Estimated by a model fitted to DFT

Task: estimate the surrogate HSE result for a molybdenum dopant on a gallium site paired with an aluminum dopant on a gallium site (Mo_Ga–Al_Ga) in β-Ga2O3 (C2/m).
Answer: E_bind for neutral pair from neutral constituents (energy cost of separating the pair) -0.01 eV

Task: estimate the surrogate HSE result for Se on N's site next to interstitial N in wurtzite GaN (P63mc).
Answer: E_bind for Fermi energy at the conduction band edge (energy cost of separating the pair) 0.37 eV

Q: What does ML-predicted HSE give for a hydrogen interstitial paired with a barium dopant on a tin site (H_i–Ba_Sn) in tetragonal SnO?
A: The E_bind for Ba_Sn^{0} + H_i^{1+} -> (Ba_Sn-H_i)^{1+} (energy cost of separating the pair) is 0.24 eV.

Q: What does surrogate HSE give for Ge on Zn's site next to interstitial F in InGaZnO4 (P2/m) (an ordered alloy)?
A: The E_bind for Fermi energy at the conduction band edge (energy cost of separating the pair) is 0.78 eV.

Q: What does surrogate r²SCAN give for diffusion of interstitial gold in monoclinic ZrO2 (2+ charge state)?
A: The migration barrier is 3.12 eV.

Task: estimate the ML-predicted HSE result for a zirconium dopant on a zinc site paired with a rhenium dopant on a zinc site (Zr_Zn–Re_Zn) in B4 ZnO.
Answer: E_bind for Re_Zn^{1+} + Zr_Zn^{2+} -> (Re_Zn-Zr_Zn)^{3+} (energy cost of separating the pair) -0.76 eV

Q: What does ML-predicted r²SCAN give for Si migration by the interstitial mechanism in Al2O3 (R-3c) (corundum, charge +2)?
A: The migration barrier is 2.6 eV.

Q: What does ML-predicted HSE give for a nitrogen interstitial paired with a lutetium dopant on a hafnium site (N_i–Lu_Hf) in baddeleyite-type HfO2?
A: The E_bind for Lu_Hf^{1-} + N_i^{2+} -> (Lu_Hf-N_i)^{1+} (energy cost of separating the pair) is 0.8 eV.

Q: What does ML-HSE give for a palladium dopant on a carbon site paired with a bromine dopant on a carbon site (Pd_C–Br_C) in 3C-SiC (remark: shallow levels aren't counted)?
A: The (1+/0) donor level above the valence band is 2.03 eV.

Task: estimate the ML-r²SCAN result for nitrogen-vacancy-assisted migration of nitrogen-site manganese in rock-salt TiN.
Answer: migration barrier 3.56 eV

Q: What does ML-estimated HSE give for a lithium dopant on a copper site paired with a carbon dopant on an oxygen site (Li_Cu–C_O) in cuprite (Cu2O) (remark: shallow levels aren't counted)?
A: The (1-/2-) double acceptor level above the valence band is 2 eV.

Task: estimate the estimated HSE result for a chromium interstitial paired with a silicon dopant on a titanium site (Cr_i–Si_Ti) in rutile TiO2 (remark: shallow levels aren't counted).
Answer: (3+/2+) triple donor level below the conduction band 1.7 eV